Estimates from a network trained on simulations for known or invented materials (not first-principles results)

We ran ML-r2SCAN+rVV10 with HSE06 band edges on Al3Sc(111) on BN(0001) (layered boron nitride structure) and found that its Schottky barrier height for electrons is 3.18 eV.
We ran ML-r2SCAN+rVV10 with HSE06 band edges on the Al$_{2}$SiO$_{5}$ (001)–Cr (110) interface and found that its Schottky barrier height for electrons is 3.20 eV.
When the Sr-terminated SrSnO$_{3}$ (010)–Ca (111) interface is calculated with ML-r2SCAN+rVV10 with HSE06 band edges, the Schottky barrier height for electrons is -0.20 eV.
When the BaO (001)–Ni (111) interface is calculated with ML-r2SCAN+rVV10 with HSE06 band edges, the Schottky barrier height for electrons is 1.43 eV.
When the α-silicon nitride-structured Si$_{3}$N$_{4}$ (0001)–Co (0001) interface is calculated with ML-r2SCAN+rVV10 with HSE06 band edges, the Schottky barrier height for electrons is 3.93 eV.
When the NaTaO$_{3}$ (010)–Sn (100) interface is calculated with ML-r2SCAN+rVV10 with HSE06 band edges, the Schottky barrier height for electrons is 0.43 eV.
We ran ML-r2SCAN+rVV10 with HSE06 band edges on the CaWO$_{4}$ (112)–Co (0001) interface and found that its Schottky barrier height for electrons is 1.38 eV.
We ran ML-r2SCAN+rVV10 with HSE06 band edges on TiAl(101) on PbWO4(101) (scheelite structure) and found that its Schottky barrier height for electrons is 1.24 eV.
When the Li$_{2}$O (111)–Ni (111) interface is calculated with ML-r2SCAN+rVV10 with HSE06 band edges, the Schottky barrier height for electrons is 5.03 eV.
When the zinc blende-structured SiC (110)–W (110) interface is calculated with ML-r2SCAN+rVV10 with HSE06 band edges, the Schottky barrier height for electrons is 0.52 eV.
When the Y$_{2}$O$_{3}$ (110)–Os (0001) interface is calculated with ML-r2SCAN+rVV10 with HSE06 band edges, the Schottky barrier height for electrons is 2.54 eV.
When Pd(001) on CaTiO3(001) (orthorhombic perovskite structure) is calculated with ML-r2SCAN+rVV10 with HSE06 band edges, the Schottky barrier height for electrons is 0.73 eV.
We ran ML-r2SCAN+rVV10 with HSE06 band edges on Cu3Au(111) on CaZrO3(001) (orthorhombic perovskite structure) and found that its Schottky barrier height for electrons is 2.08 eV.
We ran ML-r2SCAN+rVV10 with HSE06 band edges on the B$_{2}$O$_{3}$ (01$\bar{1}$1)–Nb (110) interface and found that its Schottky barrier height for electrons is 3.16 eV.
When the LaPO$_{4}$ (010)–Au (001) interface is calculated with ML-r2SCAN+rVV10 with HSE06 band edges, the Schottky barrier height for electrons is 4.28 eV.
When the BeO (11$\bar{2}$0)–Ag (111) interface is calculated with ML-r2SCAN+rVV10 with HSE06 band edges, the Schottky barrier height for electrons is 4.98 eV.